Rh(001)/C(111) (diamond structure) was studied in ML-r2SCAN+rVV10 with HSE06 band edges, where its electron barrier height equals 4.04 eV.

Ag(001)/LiCl(110) (rock salt structure) was studied in ML-r2SCAN+rVV10 with HSE06 band edges, where its electron barrier height equals 3.73 eV.